Surrogate-model predictions

ML-predicted r²SCAN+rVV10 predicts that a cubic Cs$_{2}$PbCl$_{6}$(111)/rhombohedral Cs$_{2}$O(0001) stack has an ideal work of separation (W$_{sep}$) of 0.58 J/m2. ML-predicted r²SCAN+rVV10 gives a CsCl-type YAg(110)/tetragonal Ag$_{2}$BaGeS$_{4}$(100) stack (remark: this method failed a lab check: work of separation) an ideal work of separation (W$_{sep}$) of 1.72 J/m2. ML-predicted r²SCAN+rVV10 gives a rhombohedral Ni$_{3}$Se$_{2}$(10-11)/cubic IrP$_{3}$(100) stack (remark: this method failed a lab check: work of separation) an ideal work of separation (W$_{sep}$) of 1.52 J/m2. ML-predicted r²SCAN+rVV10 predicts that a body-centered cubic Li(110)/tetragonal CuGaS$_{2}$(110) stack (remark: this method failed a lab check: work of separation) has an ideal work of separation (W$_{sep}$) of 1.62 J/m2. ML-predicted r²SCAN+rVV10 predicts that a rhombohedral perovskite CsGeI$_{3}$(11-20)/ilmenite-type CaSnO$_{3}$(01-12) stack has an ideal work of separation (W$_{sep}$) of 0.54 J/m2. ML-predicted r²SCAN+rVV10 gives a tetragonal Sn(100)/tetragonal Ta$_{3}$B$_{2}$(110) stack an ideal work of separation (W$_{sep}$) of 3.26 J/m2. ML-predicted r²SCAN+rVV10 gives a tetragonal BiOCl(001)/orthorhombic perovskite BaTiO$_{3}$(100) stack an ideal work of separation (W$_{sep}$) of 0.59 J/m2. ML-predicted r²SCAN+rVV10 gives a stannite-type Cu$_{2}$CdSnTe$_{4}$(001)/tetragonal WO$_{3}$(001) stack an ideal work of separation (W$_{sep}$) of 0.3 J/m2. ML-predicted r²SCAN+rVV10 predicts that an orthorhombic CaAg(001)/orthorhombic NiSi(001) stack has an ideal work of separation (W$_{sep}$) of 2.19 J/m2. ML-predicted r²SCAN+rVV10 predicts that a cubic MgAl$_{2}$O$_{4}$(100)/tetragonal BiOI(001) stack has an ideal work of separation (W$_{sep}$) of 0.35 J/m2. ML-predicted r²SCAN+rVV10 predicts that Pb(001) on B2O3(01−11) (trigonal boria structure) (remark: this method failed a lab check: a work of adhesion's change between two substrates) has a separation work of 0.26 J/m2. ML-predicted r²SCAN+rVV10 gives the Be(0001)/N-terminated Ti$_{3}$AlN(001) interface (remark: this method has passed no lab check, and failed one on pairs that react) a separation work of 2.81 J/m2. ML-predicted r²SCAN+rVV10 predicts that Pnma YAlO3(001) on F-43m ScNiBi(110) has an ideal work of separation (W$_{sep}$) of 1.21 J/m2. ML-predicted r²SCAN+rVV10 predicts that a face-centered cubic Pt(110)/orthorhombic LaRh(111) stack has an ideal work of separation (W$_{sep}$) of 4.26 J/m2. ML-predicted r²SCAN+rVV10 gives a cubic Mo$_{3}$Ge(100)/face-centered cubic Ni(100) stack an ideal work of separation (W$_{sep}$) of 4.87 J/m2. ML-predicted r²SCAN+rVV10 predicts that a monoclinic LuNbO$_{4}$(110)/rhombohedral RbTbSe$_{2}$(10-14) stack has an ideal work of separation (W$_{sep}$) of 0.76 J/m2.